Estimated by a model fitted to DFT

Crystal; Method; Ideal work of separation [J m⁻²]
CuInSe2 (110) covered by Ba2CaWO6 (112); ML-estimated r2SCAN+rVV10; 0.77
AlGaAs2 (001) [zincblende (100)] covered by K2Se (110); ML-estimated r2SCAN+rVV10; 0.69